Rough figures, taken from calculations and perturbed at random.

For a largely disordered Ru3Pb electrode on a-HfO2, interfacial oxygen 2 nm⁻² (remark: a learned potential made the glass), the unrelaxed work of adhesion expected from approximate DFT (r2SCAN) is 2.16 J/m^2.
When the Ca2N/single-layer h-BN contact is treated with approximate r2SCAN+rVV10, the rigid work of separation is about 0.31 J/m^2.
Property: rigid work of separation; system: the Cu(110)/single-layer HfSe2 contact; approximate r2SCAN+rVV10 value: about 0.9 J/m^2.
When a crystalline Tc3Nb electrode on a-HfO2, interfacial oxygen 2 nm⁻² (remark: a learned potential made the glass) is treated with approximate DFT (r2SCAN), the unrelaxed work of adhesion is about 3.4 J/m^2.
Using approximate DFT (r2SCAN), we find that the unrelaxed work of adhesion for largely disordered IrLu on amorphous HfO2 with 2 O/nm² between them (remark: a learned potential made the glass) is 4.7 J/m^2.
Checked the approximate DFT (r2SCAN) unrelaxed work of adhesion for crystalline AlTi on amorphous HfSiO4 with 4.5 O/nm² between them (remark: a learned potential made the glass) and got about 2.2 J/m^2.
Approximate r2SCAN+rVV10 puts the rigid work of separation for monolayer Bi2Se3 on Os(10-10) (remark: the sheet didn't stay whole) at about 3.2 J/m^2.
For a crystalline Nb3MoC4 electrode on a-HfO2, interfacial oxygen 7 nm⁻² (remark: a learned potential made the glass), we find the approximate DFT (r2SCAN) unrelaxed work of adhesion to be 2.10 J/m^2.
Approximate DFT (r2SCAN) unrelaxed work of adhesion for Rh3Pd on amorphous Al2O3 (remark: a learned potential made the glass): about 0.8 J/m^2.
Question: For a Ba3Sr electrode on a-ZrO2 (remark: a learned potential made the glass), what is the unrelaxed work of adhesion in approximate DFT (r2SCAN)? Answer: 2.71 J/m^2.
System: a crystalline Hf3TiN4 electrode on a-HfO2 (remark: a learned potential made the glass); functional: approximate DFT (r2SCAN); unrelaxed work of adhesion: 0.8 J/m^2.
We consider PtZr on amorphous Al2O3 (remark: a learned potential made the glass), for which the approximate DFT (r2SCAN) unrelaxed work of adhesion is 3.0 J/m^2.
